formula & symmetry & case & functional & result \\
\hline
Fe10Ga3Sb4 & No. 176 & - & ML-r2SCAN & maximum local magnetic moment 2.76 μB \\
CrZrPO6 & No. 102 & - & ML-r2SCAN+U & hydrostatic bulk modulus 224 GPa \\
TaAuZn2 & No. 123 & - & ML-r2SCAN & ε_2^inter(2 eV) 16.3 \\
Ag (111)/Ti-terminated aluminium diboride-structured TiB2 (0001) & - & - & ML-r2SCAN+rVV10 & equilibrium interface separation d_eq 2.41 Å \\
EuTaO4 & No. 1 & - & ML-r2SCAN & Debye temperature from the mean phonon frequency 655 K \\
RbPaF6 & No. 67 & - & ML-r2SCAN+rVV10 & net magnetization 0.000 μB per atom \\
CuAsPO6 & No. 7 & for T = 300 K & ML-r2SCAN+rVV10 & constant-volume volumetric heat capacity ρc_v 2.67 MJ/(m³ K) \\
Ca2CoRhAu4 & No. 38 & - & ML-r2SCAN & ratio of bulk modulus to shear modulus 2.99 \\
CuAu8 & C2/m & - & ML-r2SCAN & highest plasma frequency ω_p in any direction 8.14 eV \\
V(SeO4)F & No. 15 & - & ML-r2SCAN+U shifted to the HSE06 gap & reciprocal dispersive power 15.6 \\
Ba4ZrTi3(BO3)8 & No. 1 & - & ML-r2SCAN + SOC & linear spin-splitting coefficient for holes 0.0636 eV Å \\
CdP4 & C2221 & at 300 K & ML-r2SCAN & percentage contribution of tunneling to thermal conductivity 9.8 \\
junction between Ga0.9375In0.0625P and ZnTe0.5S0.5, coherently strained to (110)-oriented ZnS & - & - & ML-HSE06 + SOC & estimated bandgap of the second layer 1.60 eV \\
Fr8ZnCu3F32 & No. 12 & - & ML-r2SCAN & VB1–VB2 splitting in the spin channel of the VBM 0.132 eV \\
CoNi9Zn2 & P4/mmm & - & ML-r2SCAN & cohesive energy E_c 4.22 eV atom⁻¹ \\
TbScAs2 & R-3m & - & ML-r2SCAN & density of states at the Fermi energy 0.098 per eV per atom \\